Q: What does ML-r²SCAN+rVV10 shifted to the HSE06 gap give for Eu₈(CN)(CN₂)₃Br₉ in P3m1?
A: The Δn(589 nm) is 0.092.

Q: What does ML-r²SCAN+rVV10 shifted to the HSE06 gap give for Si₆H₉NO₄ in P2₁2₁2₁?
A: The Δn(589 nm) is 0.034.

Q: What does ML-r²SCAN+rVV10 shifted to the HSE06 gap give for Ag₇BiSe₂S₁₄N₈ in Cc?
A: The Δn(589 nm) is 0.37.

Q: What does ML-r²SCAN+U shifted to the HSE06 gap give for MnVSbO₆ in Pbcn?
A: The Δn(589 nm) is 0.28.

Q: What does ML-r²SCAN+rVV10 shifted to the HSE06 gap give for HgCd₂S₃ in I4̄m2?
A: The Δn(589 nm) is 0.028.

Task: estimate the ML-r²SCAN+rVV10 shifted to the HSE06 gap result for Cs₂PbZnO₄ in I4̄.
Answer: Δn(589 nm) 0.088

Task: estimate the ML-r²SCAN shifted to the HSE06 gap result for Cs₂GeF₄ in P2₁/m.
Answer: Δn(589 nm) 0.039

Task: estimate the ML-r²SCAN+rVV10 shifted to the HSE06 gap result for CdNiB₁₀H₈Cl₄ in P1̄.
Answer: Δn(589 nm) 0.078